Hf12C8As5 (space group P-6m2) was studied in ML-r2SCAN, where its interband part of Im ε(ω) at a photon energy of 3 eV equals 13.

BaSrV4Ge2O16 (space group Pmm2) was studied in ML-r2SCAN, where its estimated ∂E_g/∂(ln V) equals -0.9 eV.

Within ML-r2SCAN, Ba4CuBi3O12 (space group Im-3m) is found to have an average phonon frequency ⟨ω⟩ of 233 cm-1.

Within ML-r2SCAN, Na6Ca2(CO3)4(TeO4) (space group Fd-3) (T/K = 300) is found to have an ω at 90% κ_ph accumulation of 137 cm-1.